Estimates for ideal, clean interfaces

Q: What does surrogate r2SCAN+rVV10 give for Pm-3m NdB6(111) on P63/mcm Ta5N6(0001)?
A: The work of separation is 2.2 J/m².

Q: What does surrogate r2SCAN+rVV10 give for the titanium aluminide (001)/LiPb(11-20) interface?
A: The work of separation is 2.4 J/m².

Q: What does surrogate r2SCAN+rVV10 give for the cadmium telluride (100)/manganese(II) fluoride (110) interface?
A: The work of separation is 0.5 J/m².

Q: What does surrogate r2SCAN+rVV10 give for the molybdenum(110)/indium(101) interface?
A: The work of separation is 3 J/m².

Task: estimate the surrogate r2SCAN+rVV10 result for the magnesium(10-11)/tetrairon nitride (100) interface.
Answer: work of separation 2.4 J/m²

Task: estimate the surrogate r2SCAN+rVV10 result for Pm-3m TaIr3(100) on R-3m RbSmS2(11-20) (remark: this method failed a lab check: work of separation).
Answer: work of separation 2.1 J/m²

Q: What does surrogate r2SCAN+rVV10 give for the SrCu2O2(100)/calcium orthostannate (010) interface?
A: The work of separation is 1.3 J/m².

Task: estimate the surrogate r2SCAN+rVV10 result for the LaMg3(110)/NdRhO3(100) interface (remark: this method failed a lab check: work of separation).
Answer: work of separation 3.8 J/m²

Q: What does surrogate r2SCAN+rVV10 give for the yttrium phosphide (100)/titanium dioxide (100) (P4_2/mnm) interface (remark: this method failed a lab check: work of separation)?
A: The work of separation is 0.6 J/m².

Task: estimate the surrogate r2SCAN+rVV10 result for the Ru2Si(001)/LaCuO3(01-12) interface.
Answer: work of separation 4.1 J/m²

Q: What does surrogate r2SCAN+rVV10 give for the zirconium digermanide (010)/CZTS(001) interface (remark: this method failed a lab check: work of separation)?
A: The work of separation is 2.1 J/m².

Q: What does surrogate r2SCAN+rVV10 give for the ruthenium(10-10)/Ru2Si(010) interface?
A: The work of separation is 5.1 J/m².

Q: What does surrogate r2SCAN+rVV10 give for the lanthanum(001)/BaO-terminated barium titanate (001) interface (remark: this method failed a lab check: a work of adhesion's change between two substrates)?
A: The work of separation is 1 J/m².

Q: What does surrogate r2SCAN+rVV10 give for the HoRh(110)/FeAl3Si2(001) interface?
A: The work of separation is 3.1 J/m².

Q: What does surrogate r2SCAN+rVV10 give for P63/mmc Ta2GaC(0001) on Cmm2 V2MoO8(010) (remark: this method failed a lab check: work of separation)?
A: The work of separation is 4.1 J/m².

Task: estimate the surrogate r2SCAN+rVV10 result for the SrPd5(0001)/rhodium(110) interface.
Answer: work of separation 3.9 J/m²

Q: What does surrogate r2SCAN+rVV10 give for the tantalum hemicarbide (01-11)/nickel nitride (10-11) interface?
A: The work of separation is 4.6 J/m².

Task: estimate the surrogate r2SCAN+rVV10 result for the lead sulfide (100)/indium nitride (11-20) interface.
Answer: work of separation 1.8 J/m²

Task: estimate the surrogate r2SCAN+rVV10 result for the lithium cobalt oxide (10-14)/copper vanadium selenide (100) interface.
Answer: work of separation 0.8 J/m²

Q: What does surrogate r2SCAN+rVV10 give for the molybdenum(110)/technetium(10-11) interface?
A: The work of separation is 5.6 J/m².

Q: What does surrogate r2SCAN+rVV10 give for the zinc(0001)/Nb-terminated Nb2AlC(0001) interface (remark: this method has passed no lab check, and failed one on pairs that react)?
A: The work of separation is 3.4 J/m².

Task: estimate the surrogate r2SCAN+rVV10 result for R-3m SrSn2As2(0001) on Fm-3m LiCl(100) (remark: this method failed a lab check: work of separation).
Answer: work of separation 0.3 J/m²

Q: What does surrogate r2SCAN+rVV10 give for the aluminum diboride (0001)/NbIr(110) interface?
A: The work of separation is 5 J/m².

Q: What does surrogate r2SCAN+rVV10 give for the lithium iodide (110)/lithium chloride (100) interface?
A: The work of separation is 0.2 J/m².